# Values estimated by a neural network for known or invented materials

* Nb₃SiN (Cmcm, No. 63): ML-r2SCAN shear modulus 118 GPa
* FeNiIn (P3m1): ML-r2SCAN shear modulus 43.0 GPa
* orthorhombic YAlO₃(001) deposited on cubic BaSnO₃(110): ML-r2SCAN+rVV10 (remark: this method failed a lab check) work of interfacial separation 3.23 J/m2
* tetragonal CuMnAs(100)/cubic AlP(110): ML-r2SCAN+rVV10 with HSE06 band edges (remark: this method failed a lab check) electron barrier height 0.72 eV